trigonal Mg2Ga2Te2Se3 (P-3m1) by ML-r²SCAN+rVV10 shifted to the HSE06 gap → predicted absorption threshold measured from the band-gap energy 0.621 eV
trigonal Sn2GeI6 (P-3m1) by ML-r²SCAN+rVV10 shifted to the HSE06 gap → predicted absorption threshold measured from the band-gap energy 0.276 eV
Ag5In2F12 (C2/m) by ML-r²SCAN shifted to the HSE06 gap → predicted absorption threshold measured from the band-gap energy 0.040 eV
triclinic MgHgAs2O7 (P-1) by ML-r²SCAN shifted to the HSE06 gap → predicted absorption threshold measured from the band-gap energy 0.789 eV
monoclinic ISbO2F8 (P2_1/c) by ML-r²SCAN+rVV10 shifted to the HSE06 gap → predicted absorption threshold measured from the band-gap energy 0.088 eV
monoclinic K4PbSi2O7 (Pc) by ML-r²SCAN+U shifted to the HSE06 gap → predicted absorption threshold measured from the band-gap energy 0.117 eV
orthorhombic Cs2Zn3Te4 (Pnma) by ML-r²SCAN+rVV10 shifted to the HSE06 gap → predicted absorption threshold measured from the band-gap energy 0.214 eV
Tl2Ba4O6(CO3) (Cm) by ML-r²SCAN shifted to the HSE06 gap → predicted absorption threshold measured from the band-gap energy 0.585 eV
orthorhombic AgCo2O4 (Pmmn) by ML-r²SCAN+U shifted to the HSE06 gap → predicted absorption threshold measured from the band-gap energy 0.176 eV
triclinic C11H8I2 (P1) by ML-r²SCAN+rVV10 shifted to the HSE06 gap → predicted absorption threshold measured from the band-gap energy 0.106 eV
tetragonal TiRu2O6 (I4/mmm) by ML-r²SCAN shifted to the HSE06 gap → predicted absorption threshold measured from the band-gap energy 0.380 eV
triclinic Rb4HgAsPS8 (P-1) by ML-r²SCAN+rVV10 shifted to the HSE06 gap → predicted absorption threshold measured from the band-gap energy 0.157 eV
Si3Sn6C2S20Cl6 (I4122) by ML-r²SCAN+rVV10 shifted to the HSE06 gap → predicted absorption threshold measured from the band-gap energy 0.222 eV
monoclinic Sr4GdO(BO3)3 (Cm) by ML-r²SCAN shifted to the HSE06 gap → predicted absorption threshold measured from the band-gap energy 0.501 eV
cubic Rb2NaCeF6 (Fm-3m) by ML-r²SCAN+U shifted to the HSE06 gap → predicted absorption threshold measured from the band-gap energy 2.019 eV
orthorhombic MnCr2Cd5Br14Cl2 (Pnma) by ML-r²SCAN+U+rVV10 shifted to the HSE06 gap → predicted absorption threshold measured from the band-gap energy 0.264 eV